At the ML-r2SCAN level, Mg5Zr (P4/mmm) shows an estimated band gap E$_g$ of 0.00 eV.
According to ML-r2SCAN, the Ba$_3$TiO$_5$ (101) surface (P4/ncc, No. 130) (from the bulk band edges) has an ionisation energy of 4.35 eV.
According to ML-r2SCAN+rVV10, the Cd(10$\bar{1}$0)/single-layer ZrS$_3$ contact has a W$_{ad}$ (unrelaxed) of 0.40 J/m².
According to ML-r2SCAN with HSE06 band edges, Mg on Al's site in CaLaAlHfO6 (P21) (in the growth that favours it most) (remark: further charges may be stable) has a formation energy ΔE$_f$ with the Fermi level at the center of the bandgap of -0.85 eV.